A machine-learned model estimated all of the following values to approximate the stated functional; they are not calculations or measurements. Some random noise has been added.

Entry for silicon with a single Li interstitial sitting right next to the Zr_Si substitutional defect: ML-predicted HSE06 binding energy (cost of moving the two defects far apart, all species neutral) = 0.79 eV.
Estimated defect-pair binding energy (all species neutral, positive for attraction) for Zn occupying one Si site next to a vacancy left by a missing O atom in orthorhombic Si2N2O (ML-predicted HSE06): 3.86 eV.
For reference, the ML-predicted r2SCAN+rVV10 interfacial work of separation for Re(0001) on MgO(110) (rock salt structure) with B at an areal density of 12.6 nm^-2 trapped beneath the film (remark: this method failed a lab check: a work of adhesion's change between two substrates) is about 2.19 J/m².
Checked the ML-predicted r2SCAN impurity-modified work of separation for the Ir(111)/Ru-ended caesium chloride-type RuSi(111) boundary decorated with Cl impurities at 4.6e14 cm⁻² (remark: not checked against measurements) and got 0.43 J/m².
